Surrogate-model predictions

With ML-estimated HSE06, we obtain for the W–Na complex (W_Hf–Na_Hf) in monoclinic HfO2 (space group P2_1/c, No. 14) a binding energy (positive if they attract) (Na_Hf(0) + W_Hf(+2) → Na_Hf–W_Hf(+2)) of 0.31 eV. With ML-estimated HSE06, we obtain for the Na–C complex (Na_i–C_i) in quartz (SiO2) (space group P3_221, No. 154) a binding energy (positive if they attract) (C_i(-1) + Na_i(+1) → C_i–Na_i(0)) of 1.98 eV. Calculations on P on Al's site next to interstitial N in wurtzite AlN (space group P63mc) with ML-HSE06 yield a binding energy (positive if they attract) (P_Al(-2) + N_i(-1) → P_Al–N_i(-3)) of 1.98 eV. Calculations on the Se–Au complex (Se_C–Au_C) in zincblende SiC with estimated HSE06 yield a binding energy (positive if they attract) (Fermi level at the valence band's top) of -0.67 eV.